Approximate values from a learned model (not calculations):

| Formula | Symmetry | Functional | Remark | Result |
|---|---|---|---|---|
| ErFe2Al | P6_3/mmc | ML-r2SCAN meta-GGA | - | states at the Fermi level 0.58 per eV per atom |
| La3Al3Cr3Sb3O7 | P4/nmm | ML-r2SCAN meta-GGA | probably metallic, and in good metals electrons carry most of the heat | minimum lattice thermal conductivity 1.0 W/(m K) |
| Sc6CO5 | C2/m | ML-r2SCAN meta-GGA | - | volume 11 Å³/atom |
| Sr2Ru7Al12 | P-3 | ML-r2SCAN meta-GGA | - | interband ε2 (0.75 eV) 43 |
| LiFr2MnCl6 | P-3m1 | ML-r2SCAN+U+rVV10 | - | states at Fermi level with spin-orbit coupling 0.26 per eV per atom |
| Sc6Ge2YSe3 | C2/m | ML-r2SCAN meta-GGA | - | formation energy with spin-orbit coupling -1.4 eV/atom |
| Ho5Se7 | C2/m | ML-r2SCAN meta-GGA | - | elastic constant (C33) 120 GPa |
| Cu3Si (tricopper silicide) | I4/mmm | ML-r2SCAN meta-GGA | - | reflectance (450 nm) 51 % |